Machine-learning estimates, not calculations

Formula	Space group	Case	Theory	Remark	Result
β-gallium oxide	C2/m	Mg_Ga-I_O complex	ML-predicted HSE06	shallow levels aren't counted	(+4/+2) thermodynamic transition level above the valence band edge 0.79 eV
rutile tin dioxide	-	Zn_Sn-C_O complex	estimated HSE06	shallow levels aren't counted	(+4/+2) thermodynamic transition level below the conduction band edge 1.44 eV
zinc-blende ZnSe	-	interstitial molybdenum diffusion, 2+ charge state	ML-estimated HSE06	-	migration barrier 1.04 eV
cubic aluminum arsenide	-	Li_Al-Ag_Al complex	surrogate HSE06	-	association energy for (Ag_Al–Li_Al) (q = +1) formed from Ag_Al (q = +1) + Li_Al (q = 0) (positive means attraction) 0.45 eV
sinoite (disilicon dinitride oxide)	-	Na_Si-Be_Si complex	estimated HSE06	shallow levels aren't counted	(−3/−4) thermodynamic transition level above the valence band edge 3.43 eV
rhombohedral lanthanum aluminate	-	interstitial germanium diffusion, neutral charge state	surrogate r2SCAN	-	migration barrier 1.12 eV
zircon-type hafnium silicate	-	interstitial argon diffusion, neutral charge state	ML-HSE06	-	migration barrier 0.13 eV
beta-silicon carbide	-	Sb_C-Bi_Si complex	ML-estimated HSE06	shallow levels aren't counted	(+2/+1) thermodynamic transition level above the valence band edge 2.08 eV
cubic yttrium oxide	Ia-3	Cu_i-Al_Y complex	ML-HSE06	shallow levels aren't counted	(+1/−1) thermodynamic transition level below the conduction band edge 0.88 eV
2H-molybdenum disulfide	-	Se_S-O_S complex	ML-estimated HSE06	-	association energy for neutral pair from neutral constituents (positive means attraction) 0.01 eV
zinc-blende GaAs	F-43m	Mg on Ga's site next to interstitial N	surrogate HSE06	-	association energy for (Mg_Ga–N_i) (q = -1) formed from Mg_Ga (q = -1) + N_i (q = 0) (positive means attraction) 0.37 eV
cubic boron nitride	F-43m	Ti_B-Al_B complex	ML-HSE06	-	association energy for neutral pair from neutral constituents (positive means attraction) 0.09 eV
A-lanthanum oxide	-	Te_O-Mg_La complex	ML-predicted HSE06	-	association energy for (Mg_La–Te_O) (q = +7) formed from Mg_La (q = +1) + Te_O (q = +6) (positive means attraction) 2.45 eV
α-alumina	R-3c	Sc_Al-B_Al complex	estimated HSE06	shallow levels aren't counted	(0/−2) thermodynamic transition level above the valence band edge 7.05 eV
alpha-quartz germanium dioxide	P3_121	Li_i-Ag_Ge complex	ML-HSE06	-	association energy for Fermi level at the host's own trapped hole's level (positive means attraction) -0.06 eV
wurtzite beryllium oxide	-	interstitial indium diffusion, 1+ charge state	ML-r2SCAN	-	migration barrier 0.94 eV
ordered zinc-blende In0.5Ga0.5As	-	interstitial niobium diffusion, 2+ charge state	ML-predicted HSE06	-	migration barrier 1.28 eV
cubic indium oxide	-	Be_i-P_O complex	ML-HSE06	shallow levels aren't counted	(+3/+1) thermodynamic transition level above the valence band edge 1.31 eV
monoclinic zirconia	-	interstitial arsenic diffusion, 3+ charge state	ML-predicted r2SCAN	-	migration barrier 3.02 eV
alpha-quartz silica	P3_221	Y_Si-C_Si complex	ML-estimated HSE06	shallow levels aren't counted	(+1/0) thermodynamic transition level above the valence band edge 1.06 eV
wurtzite aluminum nitride	-	Y_Al-Sr_Al complex	ML-predicted HSE06	-	association energy for Fermi energy at the conduction band edge (positive means attraction) -0.04 eV
monoclinic HfO2	P21/c	S on O's site next to interstitial Cr	estimated HSE06	shallow levels aren't counted	(+7/+5) thermodynamic transition level above the valence band edge 0.89 eV
wurtzite zinc oxide	P6_3mc	Zn_i-La_Zn complex	ML-estimated HSE06	-	association energy for Fermi energy at the conduction band edge (positive means attraction) -0.3 eV
zinc-blende SiGe	F-43m	In on Ge's site next to interstitial H, an ordered alloy	ML-estimated HSE06	-	association energy for (In_Ge–H_i) (q = -2) formed from In_Ge (q = -1) + H_i (q = -1) (positive means attraction) -0.27 eV